ML estimates for possibly hypothetical materials

When monolayer WSi2N4 on ZrC(100) is calculated with ML-r2SCAN+rVV10 with HSE06 band edges (remark: this method failed a lab check), the electron barrier height is 0.73 eV.

When the Au (100)/monolayer BiOCl junction is calculated with ML-r2SCAN+rVV10 with HSE06 band edges (remark: this method failed a lab check), the electron barrier height is 0.00 eV.

We ran ML-r2SCAN+rVV10 with HSE06 band edges on the Pb (111)/monolayer GaS junction (remark: this method failed a lab check) and found that its electron barrier height is 0.45 eV.

When monolayer InSe on Ir(100) is calculated with ML-r2SCAN+rVV10 with HSE06 band edges (remark: this method failed a lab check), the electron barrier height is 0.75 eV.

We ran ML-r2SCAN+rVV10 with HSE06 band edges on the VTe2/monolayer InSe junction (remark: this method failed a lab check) and found that its electron barrier height is 0.78 eV.

When monolayer antimonene on Nb2CS2 is calculated with ML-r2SCAN+rVV10 with HSE06 band edges (remark: this method failed a lab check), the electron barrier height is 1.59 eV.

When the Pt (111)/monolayer ZrSe3 junction is calculated with ML-r2SCAN+rVV10 with HSE06 band edges (remark: this method failed a lab check), the electron barrier height is 0.33 eV.

We ran ML-r2SCAN+rVV10 with HSE06 band edges on the MoSi2 (110)/monolayer SnO junction (remark: this method failed a lab check) and found that its electron barrier height is 1.62 eV.